Surrogate-model predictions for possibly hypothetical materials

According to ML-r2SCAN+rVV10, orthorhombic Rb$_2$CdCl$_3$F (space group Immm) has an electron band mass of 0.47 m0.
At the ML-r2SCAN level, triclinic Fr$_3$CsCa$_8$Tc$_4$N$_{16}$ (space group P$\bar{1}$) shows an electron band mass of 2.12 m0.
At the ML-r2SCAN level, YAg3PdO4 (space group P-1) shows an electron band mass of 0.93 m0.
At the ML-r2SCAN+rVV10 level, tetragonal NaLiGa$_2$S$_4$ (space group I$\bar{4}$) shows an electron band mass of 0.33 m0.
According to ML-r2SCAN+rVV10, cubic Ag$_3$NbTe$_4$ (space group P$\bar{4}$3m) has an electron band mass of 1.38 m0.
According to ML-r2SCAN+U, Na3Ni2LiO6 (space group Pmmm) has an electron band mass of 1.35 m0.
According to ML-r2SCAN, tetragonal Al$_2$GeTe (space group I$\bar{4}$2d) has an electron band mass of 0.39 m0.
According to ML-r2SCAN+rVV10, monoclinic SrTe$_2$SnSe$_2$N$_2$ (space group C2) has an electron band mass of 0.34 m0.
At the ML-r2SCAN level, tetragonal NaVAg$_2$F$_8$ (space group I422) shows an electron band mass of 10.1 m0.
At the ML-r2SCAN, over all directions level, triclinic BaHf$_{15}$O$_{31}$ (space group P1) shows an electron band mass of 4.8 m0.
At the ML-r2SCAN level, trigonal Bi$_2$ZrO$_6$ (space group P312) shows an electron band mass of 0.71 m0.
According to ML-r2SCAN, trigonal Cs$_3$Bi$_2$F$_9$ (space group P321) has an electron band mass of 1.57 m0.
At the ML-r2SCAN level, CsKEuYO4 (space group R-3m) shows an electron band mass of 8.0 m0.
At the ML-r2SCAN+U level, CsSrMoH6 (space group P-31c) shows an electron band mass of 1.20 m0.
At the ML-r2SCAN+rVV10 level, monoclinic Rb$_6$U$_3$Pb$_3$Se$_8$S$_4$ (space group P2$_1$) shows an electron band mass of 9.7 m0.
At the ML-r2SCAN+U level, orthorhombic Ti$_2$InO$_5$ (space group Pbam) shows an electron band mass of 2.32 m0.